Learned estimates of DFT results:

[ML-HSE06 on a learned potential's paths] Pd(ClO3)2 [P21/c], Pd migration by the vacancy mechanism, charge: 2, path: the easiest: migration barrier = 1.7 eV
[ML-r2SCAN+rVV10] TiSi2 (001) (Cmcm)/V2C (110) junction (remark: this method failed a lab check): work of separation = 4.4 J/m²
[ML-HSE06 on a learned potential's paths] SrO [Fm-3m], Sr migration by the vacancy mechanism, charge: 2, path: the easiest: migration barrier = 1.7 eV
[ML-r²SCAN] F6Na3Zn [P2_1/c]: predicted band gap = 0.0 eV
[ML-r2SCAN+rVV10] As2Cs3In [C2/c]: shear modulus = 7 GPa
[ML-r²SCAN] B2HoIr2Si [Pnma], (111) facet: work function = 4.1 eV
[ML-r2SCAN+rVV10] HgSSe [P2_1/m] (remark: without LO-TO splitting): top optical phonon = 370 cm⁻¹
[ML-HSE] F8RhZn2 [C2/m], interstitial fluorine (remark: further charges may be stable): transition level above valence band (0/-1) = 1.6 eV